Task: estimate the ML-DFT (r2SCAN) result for Ag2Pd2Se7Te7 (#115).
Answer: reflectivity (550 nm) 56 %

Q: What does ML-DFT (r2SCAN) give for AgMnZr2 (#123)?
A: The spin polarization P of the electric current is 30 %.